Machine-learning estimates, not calculations

Calculations on Ni3C(10-14) on top of cubic CdSe(100) with ML-predicted r2SCAN+rVV10 (remark: this method failed a lab check: work of separation) yield a work of separation of 1.85 J/m2. With ML-predicted r2SCAN+rVV10, we obtain for Zn(0001)/rock salt-structured ZrC(001) (remark: this method has passed no lab check, and failed one on pairs that react) a work of separation of 1.79 J/m2.